Task: estimate the ML-r2SCAN+rVV10 result for rhombohedral perovskite-structured LaAlO3(11−20) covered by Ni(001) (remark: this method failed a lab check).
Answer: work of separation 1.7 J/m²

Task: estimate the ML-r2SCAN+rVV10 result for rhenium trioxide-structured ReO3(110) covered by Y(0001) (remark: this method failed a lab check).
Answer: work of separation 5.0 J/m²

Q: What does ML-r2SCAN+rVV10 give for rock salt-structured HfN(110) covered by Ti(0001) (remark: this method failed a lab check)?
A: The work of separation is 4.6 J/m².

Task: estimate the ML-r2SCAN+rVV10 result for orthorhombic perovskite-structured CaSnO3(001) covered by Sc(0001) (remark: this method failed a lab check).
Answer: work of separation 4.6 J/m²

Task: estimate the ML-r2SCAN+rVV10 result for orthorhombic perovskite-structured CaTiO3(001) covered by CuZn(110) (remark: this method failed a lab check).
Answer: work of separation 0.9 J/m²

Task: estimate the ML-r2SCAN+rVV10 result for TaN(001) (rock salt type) covered by Pd(001) (remark: this method failed a lab check).
Answer: work of separation 3.7 J/m²

Task: estimate the ML-r2SCAN+rVV10 result for Ru(0001) on W2B(101) (CuAl2 structure) (remark: this method failed a lab check).
Answer: work of separation 5.5 J/m²

Q: What does ML-r2SCAN+rVV10 give for K(110) on V-ended V3Si(001) (A15 structure) (remark: this method failed a lab check)?
A: The work of separation is 1.1 J/m².

Task: estimate the ML-r2SCAN+rVV10 result for ZrO2-terminated cubic perovskite-structured BaZrO3(001) covered by Tl(0001) (remark: this method failed a lab check).
Answer: work of separation 0.6 J/m²

Q: What does ML-r2SCAN+rVV10 give for orthorhombic perovskite-structured LaScO3(010) covered by Ru(0001) (remark: this method failed a lab check)?
A: The work of separation is 1.5 J/m².

Task: estimate the ML-r2SCAN+rVV10 result for SiC(11−20) (4H type) covered by W(110) (remark: this method failed a lab check).
Answer: work of separation 4.0 J/m²

Task: estimate the ML-r2SCAN+rVV10 result for paratellurite-structured TeO2(101) covered by Al(111) (remark: this method failed a lab check).
Answer: work of separation 2.1 J/m²

Q: What does ML-r2SCAN+rVV10 give for W5Si3-structured W5Si3(101) covered by Cu(111) (remark: this method failed a lab check)?
A: The work of separation is 3.6 J/m².

Task: estimate the ML-r2SCAN+rVV10 result for tugarinovite-structured MoO2(010) covered by Cr(110) (remark: this method failed a lab check).
Answer: work of separation 3.2 J/m²

Task: estimate the ML-r2SCAN+rVV10 result for FeSi-structured CoSi(110) covered by Mo(110) (remark: this method failed a lab check).
Answer: work of separation 4.3 J/m²

Q: What does ML-r2SCAN+rVV10 give for rock salt-structured TiN(110) covered by Pt3Sn(111) (remark: this method failed a lab check)?
A: The work of separation is 3.1 J/m².